ML-r2SCAN+rVV10 gives one sulfur and one bismuth atom with their lattice sites swapped in BiS in Fm-3m (charge: 0) an energy to exchange two nearby atoms of 1.40 eV.
an ML model of a dielectric-dependent hybrid+SOC gives Sr0.5Pb0.5SnO3/SrHfO3 on BiScO3(001) (remark: this method failed a lab check) an electron barrier from the first layer into the second of 2.09 eV.